Surrogate-model predictions.

Cs6 Li1 Sn7 Tl5 (space group Cm), Tl_i migration, ion charge: 1, path: the easiest by ML-HSE06 on a learned potential's paths -> migration barrier 0.33 eV
ordered CoSb0.75As0.25 (space group Pmm2), Sb vacancy (V_Sb) diffusion, path: the easiest by ML-r²SCAN on a learned potential's paths -> migration barrier 1.56 eV